Rough figures, taken from calculations and perturbed at random

When Sc substituting for Hf adjacent to a single O vacancy in o-HfO2 (Pca21) is calculated with approximate HSE06, the distance of the -1/-3 level below the conduction band is 0.44 eV.